Machine-learning estimates, not calculations

yttrium(0001) bonded to Ta-terminated tantalum diboride (0001) by ML-estimated r2SCAN+rVV10 (remark: this method has passed no lab check, and failed one on pairs that react) → work of separation W$_{sep}$ 3.34 J/m²
hcp osmium(10$\bar{1}$1) on top of hexagonal YGa$_2$(10$\bar{1}$1) by ML-estimated r2SCAN+rVV10 → work of separation W$_{sep}$ 3.95 J/m²
tetragonal titanium trialuminide (001) on top of cubic indium arsenide (100) by ML-estimated r2SCAN+rVV10 (remark: this method failed a lab check: work of separation) → work of separation W$_{sep}$ 2.48 J/m²
WC-type molybdenum phosphide (10$\bar{1}$1) on top of orthorhombic platinum digermanide (010) by ML-estimated r2SCAN+rVV10 → work of separation W$_{sep}$ 2.58 J/m²
orthorhombic Pd$_7$Se$_4$(100) on top of orthorhombic tantalum(V) nitride (110) by ML-estimated r2SCAN+rVV10 (remark: this method failed a lab check: work of separation) → work of separation W$_{sep}$ 1.49 J/m²
hexagonal magnesium diboride (10$\bar{1}$1) on top of rhombohedral RbTbSe$_2$(10$\bar{1}$4) by ML-estimated r2SCAN+rVV10 (remark: this method failed a lab check: work of separation) → work of separation W$_{sep}$ 0.76 J/m²
monoclinic zirconia(110) on top of rhombohedral KLaTe$_2$(10$\bar{1}$1) by ML-estimated r2SCAN+rVV10 → work of separation W$_{sep}$ 0.57 J/m²
Mo(110) on LiGaO2(100) (β-NaFeO2 structure) by ML-estimated r2SCAN+rVV10 (remark: this method failed a lab check: a work of adhesion's change between two substrates) → work of separation W$_{sep}$ 2.64 J/m²